## Sn2Cd2SbP3 in No. 17
ML-r2SCAN results
εs: 15.4

## a-SiO2/(Yb,Tc)Ox/a-HfO2 (Yb:Tc = 75:25 in the interlayer)
ML-r2SCAN results
remark: a learned potential made the glass; this method failed a lab check; the HfO2 is largely crystalline
ΔVT: -0.206 V

## non-crystalline aluminum-hydrogen (49 at.% Al and 51 at.% H, 2.065 g/cc)
ML-r2SCAN+rVV10 results
remark: a learned potential made the glass
Young's modulus (Y): 86 GPa

## ZnIn2TiO6 in Pmmn, (111) surface
ML-r2SCAN+rVV10 results
ionization energy: 6.62 eV

## Ta2Ni3S8 in Pbam, Cr on Ta's site
ML-HSE06 results
remark: further charges may be stable
(+1/0) level relative to the valence band maximum: 0.01 eV

## SnNb3Se6 in P4/mmm
ML-r2SCAN results
room-temperature resistivity: 128 uOhm cm

## Ca2Sc2Sb2P in I4/mmm, (100) surface
ML-r2SCAN+rVV10 results
surface energy: 0.81 J/m^2

## non-crystalline Hf17.1Al9.8Zr8O65
ML-r2SCAN+rVV10 results
remark: a learned potential made the glass
mass per unit volume: 7.14 g/cm^3

## zinc chromium tin selenide ZnCrSnSe4 in No. 74
ML-r2SCAN results
plasma energy: 2.25 eV

## Sb in No. 194, dilute limit of Mg doping
ML-r2SCAN results
heat of solution ΔH_sol from the pure element: -0.07 eV

## La3BaSiTe3 in No. 123
ML-r2SCAN+rVV10 results
predicted band gap: 0.00 eV

## Ca4SnSe5 in I4/mmm
ML-r2SCAN+rVV10 results
hole effective mass mp*: 0.136 m₀